1L-PtTe2 in contact with Pd (111); ML-r2SCAN+rVV10 with HSE06 band edges (remark: this method failed a lab check); Schottky barrier to the conduction band: 1.03 eV